Machine-learning estimates, not calculations

formula	functional	remark	work of separation [J/m²]
ZnSe(110) [F-43m]/RbTmS2(0001) [R-3m] stack	ML-estimated r2SCAN+rVV10	-	0.18
TiN(100) [Fm-3m]/PtGe(011) [Pnma] stack	ML-estimated r2SCAN+rVV10	-	1.33
Pbcn Mo2C(111) on F-43m LiZnN(100)	ML-estimated r2SCAN+rVV10	this method failed a lab check: work of separation	3.24
VB2(10-12) [P6/mmm]/Zr2Si(001) [I4/mcm] stack	ML-estimated r2SCAN+rVV10	-	4.37
Be(0001)–Pd2Si(0001) interface	ML-estimated r2SCAN+rVV10	this method has passed no lab check, and failed one on pairs that react	2.91
GaP(100) [F-43m]/BiInO3(100) [Pna21] stack	ML-estimated r2SCAN+rVV10	-	1.03
Hf(10-11) [P63/mmc]/NbP(001) [I41md] stack	ML-estimated r2SCAN+rVV10	-	4.32
Mo3B2(110) [P4/mbm]/SiO2(101) [I-42d] stack	ML-estimated r2SCAN+rVV10	this method failed a lab check: work of separation	2.83
BaAg5(11-21) [P6/mmm]/Ag(111) [Fm-3m] stack	ML-estimated r2SCAN+rVV10	-	1.78
ZrSi2(021) [Cmcm]/Zr5Si3(10-10) [P63/mcm] stack	ML-estimated r2SCAN+rVV10	-	3.32
Pm-3m ZrRu(100) on R-3m CuGaO2(01-12)	ML-estimated r2SCAN+rVV10	this method failed a lab check: work of separation	2.77
Pt2Ge(10-10) [P-62m]/Rh(110) [Fm-3m] stack	ML-estimated r2SCAN+rVV10	-	4.08
BaMg2Bi2(0001) [P-3m1]/GeTe(100) [Fm-3m] stack	ML-estimated r2SCAN+rVV10	-	0.68
TiW(111) [Fd-3m] [bcc (111)]/AgI(111)A [F-43m] stack	ML-estimated r2SCAN+rVV10	this method failed a lab check: work of separation	1.94
Pnma Sb2Se3(100) on I4/mcm BaTe2(112)	ML-estimated r2SCAN+rVV10	-	0.35
R-3m Bi(0001) on Fm-3m BaO(100)	ML-estimated r2SCAN+rVV10	this method failed a lab check: work of separation	0.37